Learned estimates of DFT results for real and hypothetical materials (not first-principles results).

Within ML-r²SCAN, CaPdH3 (Pm-3m) is found to have a position of the reflectivity dip of 501 nm. Sr8CoNiPt2 (I41/amd, no. 141) was studied in ML-r²SCAN, where its position of the reflectivity dip equals 439 nm. Within ML-r²SCAN, YInPdAu (F-43m, no. 216) is found to have a position of the reflectivity dip of 434 nm. ZrNi5Al2 (I4/mmm, no. 139) was studied in ML-r²SCAN, where its position of the reflectivity dip equals 540 nm. SrAl3CuRh3 (P3m1, no. 156) was studied in ML-r²SCAN, where its position of the reflectivity dip equals 505 nm. Hf3Mg3NiAu10 (P222, no. 16) was studied in ML-r²SCAN, where its position of the reflectivity dip equals 495 nm. Within ML-r²SCAN, NiAuSnSi2 (I4mm, no. 107) is found to have a position of the reflectivity dip of 574 nm. Within ML-r²SCAN, Cs2RbHgF6 (Fm-3m) is found to have a position of the reflectivity dip of 521 nm. YScTe (P3m1, no. 156) was studied in ML-r²SCAN, where its position of the reflectivity dip equals 488 nm. Within ML-r²SCAN, Sr3Mg2AlPt4 (Cmmm, no. 65) is found to have a position of the reflectivity dip of 445 nm. Nb2V5Ge (Pbam, no. 55) was studied in ML-r²SCAN, where its position of the reflectivity dip equals 458 nm. ZnPtTe2 (I-42d, no. 122) was studied in ML-r2SCAN+rVV10, where its position of the reflectivity dip equals 541 nm. Ce2BiO2 (I4/mmm, no. 139) was studied in ML-r²SCAN, where its position of the reflectivity dip equals 548 nm. Within ML-r²SCAN, Ti5NbNi4 (P4/mmm) is found to have a position of the reflectivity dip of 519 nm. Within ML-r²SCAN, YAg4Zn (C2/m, no. 12) is found to have a position of the reflectivity dip of 468 nm. Mg3Ge2Pd6Ru9 (P-3m1, no. 164) was studied in ML-r²SCAN, where its position of the reflectivity dip equals 486 nm.